Estimated by a model fitted to DFT

Within ML-predicted r2SCAN+rVV10, R-3m Y₂C(0001) covered by P4/mmm FePt(101) is found to have a work of separation of 3.5 J/m².
Within ML-predicted r2SCAN+rVV10, Fm-3m Th(110) covered by P6₃/m Ti₃Se₄(10-10) is found to have a work of separation of 2.2 J/m².
Fd-3m LiGa(111) covered by Im-3m Li(111) was studied in ML-predicted r2SCAN+rVV10, where its work of separation equals 1.1 J/m².
Cmcm CsCuO(110) on R-3 CaPdF6(11-20) was studied in ML-predicted r2SCAN+rVV10, where its work of separation equals 1.2 J/m².
Within ML-predicted r2SCAN+rVV10, P6₃/mmc BaNiO₃(11-20) covered by I4/m Ti₄O₅(001) (remark: this method failed a lab check: work of separation) is found to have a work of separation of 2.7 J/m².
Pm-3m YZn(100) covered by I4/mcm CuAl₂(110) was studied in ML-predicted r2SCAN+rVV10, where its work of separation equals 2.7 J/m².
P2₁/c La₂Si₂O₇(011) covered by Fm-3m Co₂MnGe(110) was studied in ML-predicted r2SCAN+rVV10 (remark: this method failed a lab check: work of separation), where its work of separation equals 0.9 J/m².
Within ML-predicted r2SCAN+rVV10, Pnma MoGe₂(100) covered by P6₃/mmc Zr(10-10) is found to have a work of separation of 3.7 J/m².
Within ML-predicted r2SCAN+rVV10, P-3m1 Ag2F(01-11) on P3121 IrGe4(0001) is found to have a work of separation of 1.6 J/m².
Im-3m Nb(110) covered by P4/mmm PdHg(101) was studied in ML-predicted r2SCAN+rVV10, where its work of separation equals 3.3 J/m².
Within ML-predicted r2SCAN+rVV10, I4/mmm Rb2HgO2(001) on R-3m NaN3(01-12) is found to have a work of separation of 0.2 J/m².
Within ML-predicted r2SCAN+rVV10, Fd-3m YNi2(111) on P-6m2 WC(10-11) is found to have a work of separation of 3.5 J/m².
Within ML-predicted r2SCAN+rVV10, Pnma NdScO₃(100) covered by Pm-3m ScPd₃(100) (remark: this method failed a lab check: work of separation) is found to have a work of separation of 1.8 J/m².
P42/mnm TaO2(110) on Pm-3m TmAu(100) was studied in ML-predicted r2SCAN+rVV10, where its work of separation equals 2.9 J/m².
Within ML-predicted r2SCAN+rVV10, P4/nmm BiOF(001) covered by P4₂/nmc HfO₂(100) is found to have a work of separation of 0.8 J/m².
Within ML-predicted r2SCAN+rVV10, Pmn2₁ Cu₃PSe₄(110) covered by I4₁/amd CaCrO₄(110) is found to have a work of separation of 0.4 J/m².
P4/nmm LaOF(100) covered by Fm-3m CaO(100) was studied in ML-predicted r2SCAN+rVV10, where its work of separation equals 0.7 J/m².
Within ML-predicted r2SCAN+rVV10, P4/mmm MnIr(112) covered by Fd-3m HfMo₂(110) is found to have a work of separation of 5 J/m².
Pm-3m BaSnO₃(110) covered by Fm-3m Pt(111) was studied in ML-predicted r2SCAN+rVV10 (remark: this method failed a lab check: work of separation), where its work of separation equals 1.6 J/m².
P4/mbm Nb₃B₂(111) covered by I-43d Y₂C₃(110) was studied in ML-predicted r2SCAN+rVV10, where its work of separation equals 3.3 J/m².
Within ML-predicted r2SCAN+rVV10, P-6m2 MoC(10-10) on P4/nmm LaOF(001) (remark: this method failed a lab check: work of separation) is found to have a work of separation of 0.8 J/m².
Be(0001) on top of Ta-ended ε-TaN-type TaN(0001) was studied in ML-predicted r2SCAN+rVV10 (remark: this method has passed no lab check, and failed one on pairs that react), where its work of separation equals 4.8 J/m².
Within ML-predicted r2SCAN+rVV10, I41md NbAs(103) on Pnnm Zr2Se(100) is found to have a work of separation of 2.1 J/m².
Na(110) on Zr-ended Zr2SnC(0001) (211 MAX structure) was studied in ML-predicted r2SCAN+rVV10 (remark: this method has passed no lab check, and failed one on pairs that react), where its work of separation equals 1.3 J/m².
Within ML-predicted r2SCAN+rVV10, Im-3m Mo(110) on I4/mcm Nb5Ge3(211) is found to have a work of separation of 4.4 J/m².
R-3m TlBiTe₂(0001) covered by Pnnm InS(010) was studied in ML-predicted r2SCAN+rVV10, where its work of separation equals 0.4 J/m².
Within ML-predicted r2SCAN+rVV10, Fm-3m LaMg₃(111) covered by Pm-3n V₃Si(110) is found to have a work of separation of 2.8 J/m².
Within ML-predicted r2SCAN+rVV10, I-42m Cu₂ZnSiTe₄(110) covered by F-43m NiMnSb(110) (remark: this method failed a lab check: work of separation) is found to have a work of separation of 1.3 J/m².
Within ML-predicted r2SCAN+rVV10, C2/m In₂Ge₂O₇(110) covered by I4/mmm Pr₂O₂Te(101) is found to have a work of separation of 1.2 J/m².
Pnma NiSi(001) covered by Pm-3m MgAu(110) was studied in ML-predicted r2SCAN+rVV10, where its work of separation equals 2.1 J/m².
Pnnm PtGe2(010) on I4/mmm Y2BiO2(103) was studied in ML-predicted r2SCAN+rVV10, where its work of separation equals 1.2 J/m².
Within ML-predicted r2SCAN+rVV10, Fm-3m PbS(100) on P-3m1 Pr2O2S(0001) is found to have a work of separation of 0.5 J/m².